Machine-learning estimates, not calculations

formula	symmetry	case	theory	remark	result
bulk 2H-tungsten disulphide	P6$_{3}$/mmc, #194	interstitial niobium (Nb$_\text{i}$) diffusion, q=+2	surrogate DFT-HSE06	-	migration barrier 1.43 eV
monoclinic HfO2	P21/c	Si on O's site next to Zr on Hf's site	ML-DFT-HSE06	shallow levels aren't counted	(0/−) CTL above the VBM 3.31 eV
zinc-blende ZnTe	-	pair made of iron at an interstitial site and a nitrogen substitutional on tellurium (Fe$_\text{i}$–N$_\text{Te}$)	estimated DFT-HSE06	-	binding energy E$_{b}$ (positive means attraction) for N$_\text{Te}^{-}$ + Fe$_\text{i}^{+}$ ⇌ (N$_\text{Te}$-Fe$_\text{i}$)$^{0}$ 0.66 eV
InGaZnO$_{4}$ (indium gallium zinc oxide)	P2/m, #10	pair made of an arsenic substitutional on zinc and a silver substitutional on zinc (AsZn–AgZn), an ordered alloy	ML-predicted DFT-HSE06	shallow levels aren't counted	(2+/+) CTL above the VBM 2.04 eV
rutile titania	P4$_{2}$/mnm, #136	interstitial selenium (Se$_\text{i}$) diffusion, q=0	ML-predicted DFT-r2SCAN	-	migration barrier 1.02 eV
α-Al2O3	R-3c	C on O's site next to interstitial N	ML-estimated DFT-HSE06	-	binding energy E$_{b}$ (positive means attraction) for C$_\text{O}^{2+}$ + N$_\text{i}^{+}$ ⇌ (C$_\text{O}$-N$_\text{i}$)$^{3+}$ 3.75 eV
zinc-blende boron nitride	-	pair made of lithium at an interstitial site and hydrogen at an interstitial site (Li$_\text{i}$–H$_\text{i}$)	ML-predicted DFT-HSE06	-	binding energy E$_{b}$ (positive means attraction) for H$_\text{i}^{-}$ + Li$_\text{i}^{+}$ ⇌ (H$_\text{i}$-Li$_\text{i}$)$^{0}$ 2.08 eV
m-zirconium oxide	-	pair made of a manganese substitutional on zirconium and an arsenic substitutional on zirconium (MnZr–AsZr)	ML-predicted DFT-HSE06	-	binding energy E$_{b}$ (positive means attraction) for As$_\text{Zr}^{+}$ + Mn$_\text{Zr}^{0}$ ⇌ (As$_\text{Zr}$-Mn$_\text{Zr}$)$^{+}$ 0.23 eV
zinc-blende gallium(III) arsenide	F$\bar{4}$3m, #216	pair made of a titanium substitutional on gallium and an arsenic antisite on the gallium site (TiGa–AsGa)	ML-estimated DFT-HSE06	shallow levels aren't counted	(3+/2+) CTL above the VBM 0.06 eV
bixbyite In2O3	Ia-3	interstitial C next to interstitial O	ML-DFT-HSE06	-	binding energy E$_{b}$ (positive means attraction) for neutral pair from neutral constituents 2.47 eV
α-quartz SiO2	P3221	Sn on Si's site next to a vacancy of Si	ML-predicted DFT-HSE06	shallow levels aren't counted	(0/−) CTL above the VBM 3.19 eV
rutile SnO2	P42/mnm	F on O's site next to interstitial Ni	estimated DFT-HSE06	-	binding energy E$_{b}$ (positive means attraction) for F$_\text{O}^{+}$ + Ni$_\text{i}^{2+}$ ⇌ (F$_\text{O}$-Ni$_\text{i}$)$^{3+}$ -0.76 eV
wurtzite aluminium nitride	P6$_{3}$mc, #186	pair made of a sulfur substitutional on nitrogen and a manganese substitutional on aluminum (SN–MnAl)	surrogate DFT-HSE06	-	binding energy E$_{b}$ (positive means attraction) for Fermi energy at the valence band edge -0.88 eV
hexagonal lanthanum(III) oxide	P$\bar{3}$m1, #164	pair made of an indium substitutional on lanthanum and a carbon substitutional on lanthanum (InLa–CLa)	ML-predicted DFT-HSE06	shallow levels aren't counted	(3−/4−) CTL above the VBM 4.34 eV
GaP	F-43m	Ta migration by the interstitial mechanism, zinc-blende, charge +1	estimated DFT-r2SCAN	-	migration barrier 1.47 eV
2H-WSe2	P63/mmc	As on W's site next to a vacancy of W	ML-predicted DFT-HSE06	shallow levels aren't counted	(−/2−) CTL below the CBM 0.55 eV
2H-MoS2	P63/mmc	Mo on S's site next to Sb on Mo's site	ML-estimated DFT-HSE06	-	binding energy E$_{b}$ (positive means attraction) for Mo$_\text{S}^{0}$ + Sb$_\text{Mo}^{-}$ ⇌ (Mo$_\text{S}$-Sb$_\text{Mo}$)$^{-}$ 0.13 eV
zincite (zinc(II) oxide)	-	pair made of a tellurium substitutional on oxygen and an indium substitutional on zinc (TeO–InZn)	ML-predicted DFT-HSE06	-	binding energy E$_{b}$ (positive means attraction) for In$_\text{Zn}^{+}$ + Te$_\text{O}^{0}$ ⇌ (In$_\text{Zn}$-Te$_\text{O}$)$^{+}$ 0.01 eV
3C-carborundum	F$\bar{4}$3m, #216	pair made of nickel at an interstitial site and manganese at an interstitial site (Ni$_\text{i}$–Mn$_\text{i}$)	ML-estimated DFT-HSE06	-	binding energy E$_{b}$ (positive means attraction) for neutral pair from neutral constituents 0.66 eV
monoclinic gallia	-	pair made of a molybdenum substitutional on gallium and an iron substitutional on gallium (MoGa–FeGa)	ML-DFT-HSE06	-	binding energy E$_{b}$ (positive means attraction) for Fe$_\text{Ga}^{0}$ + Mo$_\text{Ga}^{0}$ ⇌ (Fe$_\text{Ga}$-Mo$_\text{Ga}$)$^{0}$ 0.1 eV
C (carbon)	Fd$\bar{3}$m, #227	pair made of lithium at an interstitial site and a tin substitutional (Li$_\text{i}$–Sn$_\text{C}$)	ML-predicted DFT-HSE06	-	binding energy E$_{b}$ (positive means attraction) for neutral pair from neutral constituents 1.37 eV
diamond-cubic elemental silicon	Fd$\bar{3}$m, #227	diffusion of silicon-site strontium via silicon vacancies, q=-2	ML-estimated DFT-HSE06	-	migration barrier 2.4 eV
rhombohedral perovskite lanthanum aluminum oxide	-	pair made of a strontium substitutional on aluminum and a manganese substitutional on aluminum (SrAl–MnAl)	ML-DFT-HSE06	-	binding energy E$_{b}$ (positive means attraction) for Mn$_\text{Al}^{+}$ + Sr$_\text{Al}^{-}$ ⇌ (Mn$_\text{Al}$-Sr$_\text{Al}$)$^{0}$ 0.41 eV
zinc-blende gallium(III) antimonide	-	pair made of chlorine at an interstitial site and a nitrogen substitutional on antimony (Cl$_\text{i}$–N$_\text{Sb}$)	estimated DFT-HSE06	-	binding energy E$_{b}$ (positive means attraction) for N$_\text{Sb}^{0}$ + Cl$_\text{i}^{+}$ ⇌ (N$_\text{Sb}$-Cl$_\text{i}$)$^{+}$ 0.67 eV
ordered zinc-blende Si$_{0.5}$Ge$_{0.5}$	F$\bar{4}$3m, #216	interstitial silver (Ag$_\text{i}$) diffusion, q=0	ML-estimated DFT-r2SCAN	-	migration barrier 0.5 eV
wurtzite GaN	P63mc	P on N's site next to Re on Ga's site	ML-estimated DFT-HSE06	-	binding energy E$_{b}$ (positive means attraction) for P$_\text{N}^{0}$ + Re$_\text{Ga}^{2+}$ ⇌ (P$_\text{N}$-Re$_\text{Ga}$)$^{2+}$ 0.41 eV
rutile germanium oxide	-	pair made of a missing germanium atom and a zinc substitutional on germanium (VGe–ZnGe)	estimated DFT-HSE06	-	binding energy E$_{b}$ (positive means attraction) for Zn$_\text{Ge}^{2-}$ + V$_\text{Ge}^{0}$ ⇌ (Zn$_\text{Ge}$-V$_\text{Ge}$)$^{2-}$ 0.67 eV
ordered Hf$_{0.5}$Zr$_{0.5}$O$_{2}$	Pc, #7	pair made of a tantalum substitutional on zirconium and a gallium substitutional on hafnium (TaZr–GaHf), an ordered alloy	ML-estimated DFT-HSE06	-	binding energy E$_{b}$ (positive means attraction) for Ga$_\text{Hf}^{-}$ + Ta$_\text{Zr}^{2-}$ ⇌ (Ga$_\text{Hf}$-Ta$_\text{Zr}$)$^{3-}$ 0.14 eV
β-trisilicon tetranitride	P6$_{3}$/m, #176	diffusion of nitrogen-site tellurium via nitrogen vacancies, q=0	ML-DFT-HSE06	-	migration barrier 5.11 eV
bixbyite yttrium(III) oxide	Ia$\bar{3}$, #206	interstitial cobalt (Co$_\text{i}$) diffusion, q=+2	surrogate DFT-HSE06	-	migration barrier 1.14 eV
CuAu-type In$_{0.5}$Ga$_{0.5}$As	-	pair made of a potassium substitutional on indium and a beryllium substitutional on indium (KIn–BeIn), an ordered alloy	surrogate DFT-HSE06	-	binding energy E$_{b}$ (positive means attraction) for Fermi energy at mid-gap 0.33 eV
zinc-blende ZnS	F-43m	C on S's site next to Cd on Zn's site	ML-predicted DFT-HSE06	shallow levels aren't counted	(−/2−) CTL above the VBM 1.86 eV